* GaGe2PbS6 [Ima2, no. 46]: ML-r2SCAN+rVV10 and r2SCAN hydrostatic charge coefficient d_h (absolute value) 12.60 pC/N